Machine-learning estimates, not calculations

surrogate r2SCAN+rVV10 predicts that LiO(0001) [P6<sub>3</sub>/mmc] with a SrSb<sub>2</sub>O<sub>6</sub>(11-20) [P-31m] overlayer has an ideal work of separation (W<sub>sep</sub>) of 0.99 J/m².
surrogate r2SCAN+rVV10 gives TaP(103) [I4<sub>1</sub>md] with a Ho(10-10) [P6<sub>3</sub>/mmc] overlayer an ideal work of separation (W<sub>sep</sub>) of 3.37 J/m².